Task: estimate the ML-r²SCAN+rVV10 with HSE06 band edges result for Ni on Al's site in CdAlSbS (space group R3m) (remark: further charges may be stable).
Answer: (0/-) CTL below the CBM 0.59 eV

Q: What does ML-hybrid DFT (HSE06) give for the Fe_Al defect in BaAlO2Br (space group Cmcm) (remark: further charges may be stable)?
A: The (0/-) CTL below the CBM is 2.03 eV.

Task: estimate the ML-r²SCAN+rVV10 with HSE06 band edges result for the Te_Cd defect in ordered CdTe0.8S0.2 (space group Imm2) (remark: further charges may be stable).
Answer: (0/-) CTL below the CBM 0.19 eV

Task: estimate the ML-hybrid DFT (HSE06) result for N on O's site in BaAl4O7 (space group Pnma) (remark: further charges may be stable).
Answer: (0/-) CTL below the CBM 3.62 eV

Q: What does ML-DD-RSH-CAM give for the N_i defect in vanadium nitride V3N5 (space group Cmcm) (remark: further charges may be stable)?
A: The (0/-) CTL below the CBM is 0.45 eV.

Task: estimate the ML-r²SCAN+rVV10 with HSE06 band edges result for Zr on Ho's site in CsHoCdTe3 (space group Cmcm) (remark: further charges may be stable; 4f levels left out).
Answer: (0/-) CTL below the CBM 0.22 eV

Task: estimate the ML-hybrid DFT (HSE06) result for the V_Ga defect in calcium gallium zinc nitride Ca2GaZn2N3 (space group P63/mmc) (remark: further charges may be stable).
Answer: (0/-) CTL below the CBM 0.99 eV

Task: estimate the ML-hybrid DFT (HSE06) result for the Be_Ge defect in GeSe2 (space group I-42d) (remark: further charges may be stable).
Answer: (0/-) CTL below the CBM 1.77 eV

Q: What does ML-r²SCAN with HSE06 band edges give for the Li_Mg defect in magnesium scandium selenide MgSc2Se4 (space group Fd-3m) (remark: further charges may be stable)?
A: The (0/-) CTL below the CBM is 1.95 eV.

Q: What does ML-r²SCAN with HSE06 band edges give for Co on Mg's site in MgSiO3 (space group C2/c) (remark: further charges may be stable)?
A: The (0/-) CTL below the CBM is 0.71 eV.

Q: What does ML-hybrid DFT (HSE06) give for Hf on Ca's site in Ca6HfO8 (space group Fm-3m) (remark: further charges may be stable)?
A: The (0/-) CTL below the CBM is 0.12 eV.

Q: What does ML-hybrid DFT (HSE06) give for Cl on O's site in BaCa(O2)2 (space group P-1) (remark: further charges may be stable)?
A: The (0/-) CTL below the CBM is 2.85 eV.

Task: estimate the ML-r²SCAN with HSE06 band edges result for N on O's site in YCuOSe (space group P4/nmm) (remark: further charges may be stable).
Answer: (0/-) CTL below the CBM 2.47 eV

Q: What does ML-r²SCAN with HSE06 band edges give for the O_F defect in yttrium fluoride YF3 (space group P63/m) (remark: further charges may be stable)?
A: The (0/-) CTL below the CBM is 6.03 eV.

Q: What does ML-r²SCAN+rVV10 with HSE06 band edges give for the Ni_Na defect in sodium silver titanium selenide NaAg3Ti2Se6 (space group Cm) (remark: further charges may be stable)?
A: The (0/-) CTL below the CBM is 0.21 eV.

Task: estimate the ML-hybrid DFT (HSE06) result for the C_N defect in MgGeN2 (space group I-42d) (remark: further charges may be stable).
Answer: (0/-) CTL below the CBM 1.96 eV

Task: estimate the ML-r²SCAN with HSE06 band edges result for the Ga_Sr defect in paracelsian-type SrGa2Si2O8 (remark: further charges may be stable).
Answer: (0/-) CTL below the CBM 2.47 eV

Q: What does ML-hybrid DFT (HSE06) give for Co on Mg's site in Mg3HgTe4 (space group P-43m) (remark: further charges may be stable)?
A: The (0/-) CTL below the CBM is 0.19 eV.

Task: estimate the ML-DD-RSH-CAM result for the As_S defect in aluminum sulfide AlS (space group P-6m2) (remark: further charges may be stable).
Answer: (0/-) CTL below the CBM 1.80 eV

Q: What does ML-hybrid DFT (HSE06) give for the V_Sr defect in Sr3P2H4 (space group P21/m) (remark: further charges may be stable)?
A: The (0/-) CTL below the CBM is 1.57 eV.

Q: What does ML-r²SCAN+rVV10 with HSE06 band edges give for the V_Cd defect in Li2CdSnTe2Se2 (space group C2) (remark: further charges may be stable)?
A: The (0/-) CTL below the CBM is 1.15 eV.

Q: What does ML-hybrid DFT (HSE06) give for the C_S defect in ZnIn2Se2S2 (space group P1) (remark: further charges may be stable)?
A: The (0/-) CTL below the CBM is 0.68 eV.

Q: What does ML-r²SCAN with HSE06 band edges give for N on O's site in In3AlO6 (space group R-3) (remark: further charges may be stable)?
A: The (0/-) CTL below the CBM is 1.32 eV.

Task: estimate the ML-hybrid DFT (HSE06) result for the Nb_La defect in lanthanum niobium oxide LaNbO4 (space group C2/c) (remark: further charges may be stable).
Answer: (0/-) CTL below the CBM 0.86 eV

Q: What does ML-hybrid DFT (HSE06) give for the Al_Ni defect in hafnium titanium nickel antimonide HfTi2Ni4Sb4 (space group I-42m) (remark: further charges may be stable)?
A: The (0/-) CTL below the CBM is 0.27 eV.

Task: estimate the ML-DD-RSH-CAM result for N on O's site in K2Na4Be2O5 (space group P42/mnm) (remark: further charges may be stable).
Answer: (0/-) CTL below the CBM 1.39 eV

Q: What does ML-r²SCAN+rVV10 with HSE06 band edges give for the C_As defect in SbAsO3 (space group P21/c) (remark: further charges may be stable)?
A: The (0/-) CTL below the CBM is 2.54 eV.

Task: estimate the ML-r²SCAN with HSE06 band edges result for the Al_Ge defect in ordered Ge0.3125Si0.6875 (space group P1) (remark: further charges may be stable).
Answer: (0/-) CTL below the CBM 1.01 eV

Q: What does ML-r²SCAN with HSE06 band edges give for the N_S defect in SrAg2SiS4 (space group I222) (remark: further charges may be stable)?
A: The (0/-) CTL below the CBM is 1.71 eV.

Task: estimate the ML-r²SCAN+rVV10 with HSE06 band edges result for Fe on Y's site in CaYCuTeSe2 (space group Cmcm) (remark: further charges may be stable).
Answer: (0/-) CTL below the CBM 1.26 eV

Q: What does ML-hybrid DFT (HSE06) give for the Sb_O defect in AlPO4 (space group P3121) (remark: further charges may be stable)?
A: The (0/-) CTL below the CBM is 3.02 eV.

Q: What does ML-hybrid DFT (HSE06) give for the Sr_Cu defect in Sr2CuO2Br (space group R-3m) (remark: further charges may be stable)?
A: The (0/-) CTL below the CBM is 0.36 eV.